ML-r²SCAN+U predicts that Ca3ReTiO7 (Fmmm) has a zero-point energy correction of 61 meV/atom.

ML-r²SCAN+rVV10 predicts that monoclinic Sr2Zn3CrNiP6 (C2/m) has an interband ε_2 at 1.5 eV of 10.